| Crystal | Theory | Remark | Result |
|---|---|---|---|
| interface of MgS with MgS, strained to InP (110) | ML-HSE06 + SOC | this method failed a lab check | conduction band offset Ec(second layer) − Ec(first layer) 0.00 eV |
| interface of AlP with Al0.0625Ga0.9375Sb, strained to InAs (001) | ML-HSE06 + SOC | this method failed a lab check | conduction band offset Ec(Al0.0625Ga0.9375Sb) − Ec(AlP) 0.59 eV |
| interface of Al0.1875Ga0.8125N with In0.125Al0.5Ga0.375N, strained to GaN (0001) | ML-HSE06 + SOC | this method failed a lab check | conduction band offset Ec(In0.125Al0.5Ga0.375N) − Ec(Al0.1875Ga0.8125N) -0.04 eV |
| interface of AlAs with In0.25Ga0.75As0.3125Sb0.6875, strained to In0.75Al0.25As (001) | ML-HSE06 + SOC | this method failed a lab check | conduction band offset Ec(In0.25Ga0.75As0.3125Sb0.6875) − Ec(AlAs) -0.15 eV |
| interface of MgS with CdSe, strained to Si0.84375Ge0.15625 (001) | ML-HSE06 + SOC | this method failed a lab check | conduction band offset Ec(CdSe) − Ec(MgS) -1.34 eV |
| interface of In0.875Ga0.125As with In0.3125Ga0.6875Sb, strained to AlSb (001) | ML-HSE06 + SOC | this method failed a lab check | conduction band offset Ec(In0.3125Ga0.6875Sb) − Ec(In0.875Ga0.125As) 0.75 eV |
| MgS0.875Se0.125/InAs on InP(001) | ML-HSE06 + SOC | this method failed a lab check | conduction band offset Ec(InAs) − Ec(MgS0.875Se0.125) -1.33 eV |
| interface of GaAs0.9375P0.0625 with GaAs0.625Sb0.375, strained to In0.8125Al0.1875P (110) | ML-HSE06 + SOC | this method failed a lab check | conduction band offset Ec(GaAs0.625Sb0.375) − Ec(GaAs0.9375P0.0625) 0.27 eV |
| interface of Zn0.6875Cd0.3125Se with Zn0.8125Cd0.1875S0.1875Se0.8125, strained to Zn0.8125Cd0.1875Se0.5625Te0.4375 (001) | ML-HSE06 + SOC | this method failed a lab check | conduction band offset Ec(Zn0.8125Cd0.1875S0.1875Se0.8125) − Ec(Zn0.6875Cd0.3125Se) 0.12 eV |
| interface of Si0.8125Ge0.1875 with Si0.84375Ge0.15625, strained to Si (110) | ML-HSE06 + SOC | this method failed a lab check | conduction band offset Ec(Si0.84375Ge0.15625) − Ec(Si0.8125Ge0.1875) -0.01 eV |
| interface of GaAs0.625Sb0.375 with Al0.625Ga0.375As, strained to GaAs (001) | ML-HSE06 + SOC | this method failed a lab check | conduction band offset Ec(Al0.625Ga0.375As) − Ec(GaAs0.625Sb0.375) 0.17 eV |
| interface of In0.375Al0.625As0.5P0.5 with InP, strained to GaAs (001) | ML-HSE06 + SOC | this method failed a lab check | conduction band offset Ec(InP) − Ec(In0.375Al0.625As0.5P0.5) -0.36 eV |